* Mn2F7 [P-1]: ML-r2SCAN+U mean electron effective mass 4 electron masses
* Ra2Cu(PO4)2 [C2/m]: ML-r2SCAN mean electron effective mass 14 electron masses
* Rb2InBr5 [I4mm]: ML-r2SCAN+rVV10 mean electron effective mass 0.5 electron masses
* K3Cu3Nb2Se8 [P1]: ML-r2SCAN+rVV10 mean electron effective mass 2.8 electron masses
* Nd3CdInS7 [P63]: ML-r2SCAN mean electron effective mass 1.1 electron masses
* Sr4YAsF14 [P21]: ML-r2SCAN mean electron effective mass 7 electron masses
* BaZr(PO4)2 [P-3]: ML-r2SCAN mean electron effective mass 2.6 electron masses
* C35H24S2O14Rh2 [P-1]: ML-r2SCAN+rVV10 mean electron effective mass 8 electron masses
* AgScP2O7 [C2]: ML-r2SCAN mean electron effective mass 0.7 electron masses
* GaGeCl [Cmcm]: ML-r2SCAN+rVV10 mean electron effective mass 0.17 electron masses
* Li2VO2(AsO4) [Pna21]: ML-r2SCAN mean electron effective mass 9 electron masses
* TlRa8O4Br9 [P4/n]: ML-r2SCAN+rVV10 mean electron effective mass 1.0 electron masses